Estimated by a model fitted to DFT

{"compound": "rhombohedral arsenic (0001) on a cubic trivanadium silicide (110) substrate", "method": "estimated r²SCAN+rVV10", "work of separation [J/m²]": 3.78}
{"compound": "pyrite-type palladium diarsenide (110) on a tetragonal Mo3B2 (110) substrate", "method": "estimated r²SCAN+rVV10", "work of separation [J/m²]": 3.52}
{"compound": "cubic PmPo (100) on a hexagonal aluminum nitride (10-10) substrate", "method": "estimated r²SCAN+rVV10", "remark": "this method failed a lab check: work of separation", "work of separation [J/m²]": 1.13}
{"compound": "body-centered cubic niobium (100) on an orthorhombic strontium stannate (010) substrate", "method": "estimated r²SCAN+rVV10", "remark": "this method failed a lab check: work of separation", "work of separation [J/m²]": 3.55}
{"compound": "P4/mmm TiAl(110) on P-3m1 CaMg2Sb2(0001)", "method": "estimated r²SCAN+rVV10", "remark": "this method failed a lab check: work of separation", "work of separation [J/m²]": 1.36}
{"compound": "tetragonal niobium arsenide (001) on a cubic yttrium hexaboride (110) substrate", "method": "estimated r²SCAN+rVV10", "work of separation [J/m²]": 3.83}
{"compound": "L12 NbRh3 (111) on a hexagonal Ta4AlC3 (0001) substrate", "method": "estimated r²SCAN+rVV10", "work of separation [J/m²]": 5.37}
{"compound": "Fd-3m TiW(100) [bcc (100)] on Fm-3m ScAs(100)", "method": "estimated r²SCAN+rVV10", "work of separation [J/m²]": 2.2}
{"compound": "β-Co (110) on a hexagonal scandium diboride (10-11) substrate", "method": "estimated r²SCAN+rVV10", "work of separation [J/m²]": 3.31}
{"compound": "cubic calcium telluride (100) on a cubic strontium fluoride (110) substrate", "method": "estimated r²SCAN+rVV10", "work of separation [J/m²]": 0.45}
{"compound": "tetragonal dimolybdenum nitride (001) on a cubic PtAl (100) substrate", "method": "estimated r²SCAN+rVV10", "work of separation [J/m²]": 2.79}
{"compound": "monoclinic lanthanum tantalate (100) on a rhombohedral zinc hexafluorostannate (01-12) substrate", "method": "estimated r²SCAN+rVV10", "work of separation [J/m²]": 0.65}
{"compound": "orthorhombic AlO2H (100) on an orthorhombic Na2PtO2 (011) substrate", "method": "estimated r²SCAN+rVV10", "work of separation [J/m²]": 0.57}
{"compound": "cubic cobalt aluminide (110) on an ilmenite-type calcium stannate (10-14) substrate", "method": "estimated r²SCAN+rVV10", "remark": "this method failed a lab check: work of separation", "work of separation [J/m²]": 1.93}
{"compound": "trigonal Co2AlSi2 (11-20) on a cubic V3Ge (110) substrate", "method": "estimated r²SCAN+rVV10", "work of separation [J/m²]": 4.47}
{"compound": "rock-salt ThGe (100) on a NaCl-type indium monotelluride (100) substrate", "method": "estimated r²SCAN+rVV10", "work of separation [J/m²]": 1.23}